Bi2Sn3Se6 (R-3m), neutral Bi monovacancy, Bi-rich
functional: ML-r²SCAN+rVV10
formation energy E_f: 1.22 eV

Zr2NbC (I-42d), neutral C monovacancy, C-rich
functional: ML-r2SCAN
formation energy E_f: 2.51 eV